1. GeH2O in #52: ML-r2SCAN+rVV10 shifted to the HSE06 gap refractive index at 589 nm (along c) 1.75
2. Hg2AtF3 in Cmcm: ML-r2SCAN shifted to the HSE06 gap refractive index at 589 nm (along c) 2.38
3. Cs2PtO2 in #139: ML-r2SCAN+rVV10 shifted to the HSE06 gap refractive index at 589 nm (along c) 2.13
4. BaVF5 in #74: ML-r2SCAN shifted to the HSE06 gap refractive index at 589 nm (along c) 1.50
5. InAsSe in #6: ML-r2SCAN+rVV10 shifted to the HSE06 gap refractive index at 589 nm (along c) 3.32
6. HgZr(PO4)2 in #148: ML-r2SCAN shifted to the HSE06 gap refractive index at 589 nm (along c) 1.83
7. Nd9In5S21 in #146: ML-r2SCAN shifted to the HSE06 gap refractive index at 589 nm (along c) 2.73
8. TlCuZrS3 in Cmcm: ML-r2SCAN+rVV10 shifted to the HSE06 gap refractive index at 589 nm (along c) 3.66
9. NaSi3BO8 in P-1: ML-r2SCAN shifted to the HSE06 gap + SOC refractive index at 589 nm (along c) 1.55
10. (ClH4)2Ru3O8 in #100: ML-r2SCAN+U+rVV10 shifted to the HSE06 gap refractive index at 589 nm (along c) 2.04
11. NaLi3Pd2Cl12 in P-31m: ML-r2SCAN+rVV10 shifted to the HSE06 gap refractive index at 589 nm (along c) 2.42
12. CsTl2Sc3F12 in #166: ML-r2SCAN shifted to the HSE06 gap refractive index at 589 nm (along c) 1.58